Al0.875Ga0.125Sb/In0.3125Al0.25Ga0.4375As grown on InP(001)
functional: ML-HSE06+SOC
remark: this method failed a lab check
conduction-band offset (second layer minus the first layer): -0.55 eV

monolayer phosphorene on Co(10-10)
functional: ML-r²SCAN+rVV10 with HSE06 band edges
remark: this method failed a lab check
φBn: 0.61 eV

Li2Pb3PuS6 (C2/m), Li vacancy, in the growth that favours it most
functional: ML-r²SCAN with HSE06 band edges
remark: further charges may be stable
defect formation energy at mid-gap: 0.12 eV

LaPSe2S2 (P-1)
functional: ML-HSE
electronic part of the relative permittivity (εel): 5.34

BiAs3S6(10-1) slab (P21/m), from the bulk band edges
functional: ML-r²SCAN+rVV10
VBM depth below vacuum: 5.39 eV

I-42d MgGeP2(100) on P-3m1 Ge2As2Te5(0001)
functional: ML-r²SCAN+rVV10 with HSE06 band edges
valence-band offset (film minus the substrate): -0.56 eV

SrBi2Nb2O9 (Cmc21), Nd on Sr's site
functional: ML-HSE
remark: further charges may be stable; 4f levels left out
(0/+1) level relative to the valence band maximum: 3.46 eV

Sr2Pd3SnGe4(112) slab (P-4m2)
functional: ML-r²SCAN
E_vac − EF: 3.83 eV

amorphous Y0.41Si0.3Ti0.29O1.79
functional: ML-r²SCAN with HSE06's shift
remark: a learned potential made the glass; this method failed a lab check
predicted Eg (Tauc): 4.52 eV

amorphous As0.42Se0.39Ag0.19
functional: ML-r²SCAN+rVV10
remark: a learned potential made the glass
Young's modulus E: 29.2 GPa

AlCrO4F (P41212)
functional: ML-r²SCAN+rVV10
formation enthalpy: -2.54 eV/atom

PuSc7O16 (Pmn21)
functional: ML-r²SCAN
formation enthalpy: -3.29 eV/atom